Estimated by a model fitted to DFT

ML-predicted HSE run on wurtzite ZnO (P6_3mc), defect pair of a C dopant on an O site and an O vacancy (remark: shallow levels aren't counted) finished: (2+/1+) charge transition level above the VBM = 1.18 eV
surrogate HSE run on zinc-blende SiGe (F-43m), defect pair of an O dopant on a Ge site and a vanadium dopant on a Si site, ordered alloy (remark: shallow levels aren't counted) finished: (0/1−) charge transition level above the VBM = 0.71 eV
ML-estimated HSE run on zinc-blende GaAs (F-43m), defect pair of the Fe interstitial and the Ni interstitial (remark: shallow levels aren't counted) finished: (1+/0) charge transition level above the VBM = 0.75 eV
ML-HSE run on Si-I, defect pair of a substitutional Pt atom and the Si self-interstitial (remark: shallow levels aren't counted) finished: (2+/1+) charge transition level above the VBM = 0.23 eV
ML-HSE run on monoclinic ZrO2 (P21/c), B on Zr's site next to Nb on Zr's site (remark: shallow levels aren't counted) finished: (1−/2−) charge transition level above the VBM = 4.54 eV
ML-estimated HSE run on monoclinic HfO2 (P21/c), La on Hf's site next to interstitial N (remark: shallow levels aren't counted) finished: (0/1−) charge transition level above the VBM = 2.84 eV
ML-HSE run on 4H-SiC, defect pair of an As dopant on a Si site and a Cd dopant on a C site (remark: shallow levels aren't counted) finished: (1+/0) charge transition level above the VBM = 0.91 eV
ML-HSE run on α-Al2O3, defect pair of a Ca dopant on an Al site and the Li interstitial (remark: shallow levels aren't counted) finished: (0/2−) charge transition level above the VBM = 7.9 eV